Ca₂Ba₃Si₂N₆ (C2/c, no. 15), interstitial hydrogen (Hᵢ), at the chemical potential limit most favorable to the defect by ML-r2SCAN with HSE06 band edges (remark: further charges may be stable) -> ΔHf (EF = E_VBM + Eg/2) 0.67 eV
CuAu(101) on LaGaO3(120) (orthorhombic perovskite structure) by ML-r2SCAN+rVV10 with HSE06 band edges -> Ec − EF at the interface 2.69 eV
In₂Mg₂Sr (C222, no. 21), (2 0 1) surface by ML-r²SCAN -> adsorption energy E_ads of F at the r2SCAN level -2.48 eV
SnAuAs₂ (C2/m, no. 12) by ML-r²SCAN -> bulk modulus B 75 GPa
Cd₄SeS₃ (Pmm2, no. 25) by ML-HSE06+D3 -> predicted band gap 1.91 eV
Ag₃Nb₂SbTe₆Se (C2, no. 5) by ML-r²SCAN -> shear modulus of elasticity 15.9 GPa
amorphous Ga₀.₁₄As₀.₃₂Sb₀.₀₈Se₀.₃₆S₀.₁ by ML-HSE06 (remark: a learned potential made the glass) -> predicted bandgap without tail states 1.98 eV
Ba2MgAl7 (C222), (011) surface by ML-r²SCAN -> work function Φ 3.39 eV
In in Ag at 650 K by ML-r²SCAN -> free energy of grain boundary segregation -0.12 eV
amorphous Ag₀.₁₁As₀.₅₆Se₀.₃₃ by ML-r2SCAN with HSE06's shift (remark: a learned potential made the glass; this method failed a lab check) -> predicted Tauc gap 0.76 eV
α-Al(100)/rhombohedral Ni₃S₂(213̄1) junction by ML-r2SCAN+rVV10 (remark: this method failed a lab check) -> separation work 1.92 J m-2
CoSn₂ on top of ZnO(0001) by ML-r2SCAN with HSE06 band edges (remark: this method failed a lab check) -> Ec − EF at the interface -0.33 eV
rhombohedral Cs₂O(0001) contacted by α2-Ti₃Al(0001) by ML-r2SCAN+rVV10 with HSE06 band edges (remark: this method failed a lab check) -> Ec − EF at the interface 1.67 eV
β-lithium vanadyl arsenate by ML-r2SCAN+U -> electron effective mass 3.6 mₑ
Ni₂SbTe (P6̄m2, no. 187), (0001) surface by ML-RPBE -> CO adsorption energy (RPBE) -1.02 eV
Bi₂DyO₄I (P4/mmm, no. 123), tellurium dopant on an iodine site (Te_I) by ML-r2SCAN with HSE06 band edges (remark: further charges may be stable; 4f levels left out) -> charge-state transition level (0/−) referenced to the VBM 1.11 eV
amorphous Ga₀.₁₉As₀.₄₈Se₀.₃₃ by ML-r2SCAN+D3 (remark: a learned potential made the glass) -> predicted bandgap without tail states 1.50 eV
In₀.₆₂₅Ga₀.₃₇₅Sb/GaSb heterojunction grown on GaSb(110) by ML-HSE06 with spin–orbit coupling (remark: this method failed a lab check) -> valence band offset (In₀.₆₂₅Ga₀.₃₇₅Sb relative to GaSb) 0.24 eV
RhRuZn₆ (P4/mmm, no. 123), (4 2 1) surface by ML-r²SCAN -> work function Φ 4.44 eV
hafnium oxysulfate (Pnma, no. 62), (1 0 0) surface, from the bulk band edges by ML-r²SCAN -> ionization potential (IP) 8.79 eV
InY₃N (Pm3̄m, no. 221) by ML-r²SCAN (remark: without LO-TO splitting) -> ω_max(Γ) 407 cm⁻¹
Rh₄ZrCa₂Ge₃ (P4̄m2, no. 115) by ML-r²SCAN -> bulk modulus B 124 GPa
amorphous W₀.₅₉Hf₀.₄₁O₂.₅₉ by ML-r²SCAN (remark: a learned potential made the glass) -> static relative permittivity 11.6
HgCu₂SiSe₃S (Cm, no. 8), aluminum dopant on a silicon site (Al_Si) by ML-HSE06 (remark: further charges may be stable) -> charge-state transition level (0/−) referenced to the VBM 0.05 eV
MnTi2Se6 (C2/m), (20-1) surface by ML-r2SCAN+rVV10 -> work function Φ 5.58 eV
SnBe₂GeAs₄ (I4̄, no. 82) by ML-r²SCAN -> isotropic average of the lattice thermal conductivity tensor at room temperature without isotopic disorder (phonon Boltzmann equation, r2SCAN meta-GGA) 31.4 W/(m K)
NbIr on top of BeTe(110) by ML-r2SCAN with HSE06 band edges (remark: this method failed a lab check) -> Ec − EF at the interface 1.65 eV
Tl₄SiSe₄ (Cc, no. 9) by ML-r2SCAN and r2SCAN+rVV10 -> electronic part of the relative permittivity (εel) 8.6
RuAsPo (P6₄22, no. 181) by ML-HSE06 -> predicted band gap 0.52 eV
ZrSc₂O₅ (P2₁/c, no. 14) by ML-r2SCANh -> static dielectric constant κ 24.2
Hf4TiZn5 (P4/mmm) by ML-r²SCAN -> shear modulus of elasticity 58 GPa
Rh₂NiY (Cmcm, no. 63), (1 0 0) surface by ML-r²SCAN -> work function Φ 4.05 eV